Estimates for ideal, clean interfaces

Formula, Functional, Remark, Work of separation [J/m²]
tetragonal V5Si3 (100) grown on hexagonal Re (0001), ML-estimated r2SCAN+rVV10, -, 5.3
Ti (0001) on top of ZrO2 (001) (tetragonal zirconia type), ML-estimated r2SCAN+rVV10, this method failed a lab check: a work of adhesion's change between two substrates, 3.4
Zn (0001) on top of FeB-type HfSi (210), ML-estimated r2SCAN+rVV10, "this method has passed no lab check, and failed one on pairs that react", 1.9
orthorhombic Mo2C (101) grown on trigonal CaMg2N2 (0001), ML-estimated r2SCAN+rVV10, this method failed a lab check: work of separation, 2.4
Pnma Ir2Si(100) on R-3m RbLuS2(0001), ML-estimated r2SCAN+rVV10, this method failed a lab check: work of separation, 0.4
cubic Pt (100) grown on tetragonal IrO2 (101), ML-estimated r2SCAN+rVV10, -, 2.7
cubic HfRu (100) grown on rhombohedral Sb (0001), ML-estimated r2SCAN+rVV10, -, 2.7
hexagonal Ti3Al (0001) grown on cubic YH2 (111), ML-estimated r2SCAN+rVV10, -, 2.3